Estimated by a model fitted to DFT

compound; functional; remark; work of separation W_sep [J m⁻²]
hexagonal AuSn (0001) deposited on cubic LaSe (100); surrogate r2SCAN+rVV10; -; 1.62
cubic Cs₂PtCl₆ (110) deposited on orthorhombic BaI₂ (101); surrogate r2SCAN+rVV10; -; 0.23
AuCu3-type TmIn₃ (110) deposited on cubic ZnSe (110); surrogate r2SCAN+rVV10; this method failed a lab check: work of separation; 1.02
tetragonal Nb₄N₅ (100) deposited on hexagonal CdS (10-10); surrogate r2SCAN+rVV10; this method failed a lab check: work of separation; 1.4